C11H13N5O5 (P1) | ML-r2SCAN+rVV10 | heat of formation: -0.27 eV atom⁻¹
amorphous Si71Al29 oxynitride with 64% N | ML-r2SCAN with HSE06's shift (remark: a learned potential made the glass; this method failed a lab check) | estimated Tauc optical gap: 4.94 eV
PbWO4(001)–CuZn(110) interface | ML-r2SCAN+rVV10 (remark: this method failed a lab check) | work of separation W_sep: 0.52 J/m^2
amorphous silicon strontium yttrium oxynitride (Sr/(Si+Sr+Y) = 0.47, Y/(Si+Sr+Y) = 0.05, N/(N+O) = 0.17) | ML-r2SCAN meta-GGA (remark: a learned potential made the glass) | estimated band gap E_g including band-tail states: 3.27 eV
Fm-3m LuS(100)/I-4 Cu2ZnSnS4(001) | ML-r2SCAN+rVV10 (remark: this method failed a lab check) | work of separation W_sep: 2.22 J/m^2
SrCd2As2(112) slab (I4/mcm) | ML-r2SCAN+rVV10 | ionisation energy: 4.14 eV
IrPt/ZrO2 stack, with 2 O/nm² at the interface | ML-r2SCAN meta-GGA (remark: a learned potential made the glass) | work of adhesion W_ad for rigid separation: 2.10 J/m^2
Be(OH)F (Pnma), (001) surface | ML-r2SCAN meta-GGA | ionisation energy: 7.98 eV
Na3TaO4 (C2/c) | ML-r2SCAN meta-GGA | α_V/3 at 300 K: 19.4 10⁻⁶/K
Zr0.8Dy0.2O1.9 deposited on 4H-SiC | ML-r2SCAN with hybrid band edges (remark: a learned potential made the glass; this method failed a lab check; 4f levels left out) | conduction band offset ΔE_c (positive if lower in 4H-SiC): 0.29 eV
Gd6TeO12 (R-3) | ML-r2SCAN meta-GGA | modulus of rigidity (G): 69 GPa
Cs2O (Pnma) | ML-HSE06 hybrid DFT | estimated band gap: 2.66 eV
a-Zr0.57La0.43O1.785 | ML-r2SCAN with HSE06's shift (remark: a learned potential made the glass; this method failed a lab check) | estimated Tauc optical gap: 5.20 eV
Fm-3m Ag(111) contact to P4/nmm AcOBr(001) | ML-r2SCAN+rVV10 with HSE06 band edges (remark: this method failed a lab check) | n-type Schottky barrier height: 1.54 eV
AuAl2(111)/monolayer phosphorene junction | ML-r2SCAN+rVV10 with HSE06 band edges (remark: this method failed a lab check) | n-type Schottky barrier height: 0.42 eV
ordered Mg0.5Hg0.5S(112) slab (P-4m2) | ML-r2SCAN+rVV10 | ionisation energy: 6.28 eV